Learned estimates of DFT results for real and hypothetical materials:

[ML-r2SCAN+rVV10] C9H17NO4 (No. 4): electron effective mass m* = 7.0 m_0
[ML-r2SCAN+rVV10 with HSE06 band edges] RuAl (110) in contact with LiCl (110): Schottky barrier Φn = 3.60 eV
[ML-r2SCAN meta-GGA] Sr7AgRh2C2 (No. 194): ρ(300 K) = 51 μΩ·cm
[ML-r2SCAN meta-GGA] crystalline Ti3CaC4 gate on a-HfO2, with 7 interfacial O atoms per nm² (remark: a learned potential made the glass): unrelaxed W_sep = 3.35 J/m2
[ML-r2SCAN meta-GGA] CaMo4O8 (P-1): bulk modulus = 133 GPa
[ML-r2SCAN with HSE06 band edges] double perovskite calcium orthotellurate, substitutional Sb on the Te site, in the growth that favours it most (remark: further charges may be stable): formation energy (EF = Eg/2) = -0.46 eV
[an ML model of a dielectric-dependent hybrid+SOC] interface of AgTa0.75Nb0.25O3 with AgTa0.25Sb0.75O3, coherently strained to (001)-oriented KTa0.5Sb0.5O3 (remark: this method failed a lab check): VBM of the first layer relative to the second layer = 0.12 eV
[ML-r2SCAN meta-GGA] Ba3Ag2Sn3AsP2Pt4 (No. 11): ρ(300 K) = 44.3 μΩ·cm